These calculated values have been blurred a little, so none is exact

| formula | system | theory | remark | result |
|---|---|---|---|---|
| WSe2 | F atom at an interstitial site in charge state -1, bulk 2H | approximate HSE06 | r2SCAN's barrier changed by -0.10 eV from the smaller supercell to the larger, so it may not be converged in the cell's size | activation energy for migration (within the (0 0 1) plane) 1.57 eV |
| Hf0.5Zr0.5O2 in hafnia's polar orthorhombic form, with Hf and Zr in alternate (001) planes | La on Zr's site next to Y on Hf's site | approximate HSE06 | - | complex binding energy, La_Zr(-1) + Y_Hf(-1) → La_Zr–Y_Hf(-2) -0.31 eV |
| wurtzite AlN | B substituting Al and migrating via a Al vacancy with charge -3 | approximate HSE06 | - | energy barrier for diffusion (excluding formation) (within the (0 0 1) plane) 1.73 eV |
| α-quartz SiO2 | O monovacancy paired with substitutional As on the Si site at nearest-neighbour distance | approximate HSE06 | - | ε(0/-1) referenced to the valence band edge 5.66 eV |